Approximate values: calculated results with some random noise added.

Approximate r²SCAN+rVV10 predicts the work of separation for Zr(0001)/Mo₅Si₃(101) (W5Si3 type) (remark: this method failed its lab check) to be 3.90 J/m².
Approximate r²SCAN+rVV10 with HSE06 band edges predicts the conduction band offset ΔEc (positive if lower in the bottom layer) for the 2D heterostructure arsenene/Sb₂Te₂Se to be about 1.1 eV.
Turning to a Σ13(320) grain boundary in molybdenum with interstitial sulfur at site 1, the host atom at the roomy site removed and the one at the compressed site replaced by sulfur, the approximate r2SCAN meta-GGA segregation energy per point defect amounts to -2.5 eV.
The entry for In₀.₇₅Ga₀.₂₅As₀.₆₂₅Sb₀.₃₇₅/GaSb, pseudomorphic on GaSb(001) records the approximate HSE06+SOC conduction band offset ΔEc (positive if lower in the first layer) as 0.79 eV.
As for C on O's site next to Sn on Hf's site in monoclinic HfO2 (P21/c), the metastable (3+/4+) transition level below the conduction band with approximate HSE06 hybrid DFT comes out at 2.95 eV.
Estimated binding energy of the complex (Fermi energy at the valence band edge, positive if bound) for the gallium–hydrogen complex (Ga_Al–Hᵢ) in aluminum nitride (approximate HSE06 hybrid DFT): about 0.0 eV.
For a system consisting of C15 PrMg₂(110)/β′-TaRu(101), the approximate r²SCAN+rVV10 work of separation is about 2.52 J/m².
In this work, the conduction band offset ΔEc (positive if lower in the bottom layer) for the 2D heterostructure Bi₂Se₃/PbI₂ at the approximate r²SCAN+rVV10 with HSE06 band edges level is -1.3 eV.
At the approximate r²SCAN+rVV10 with HSE06 band edges level, the conduction band offset ΔEc (positive if lower in the bottom layer) for the 2D heterostructure PtTe₂/HfS₂ (remark: unreliable, as it has next to no gap) is about 0.33 eV.
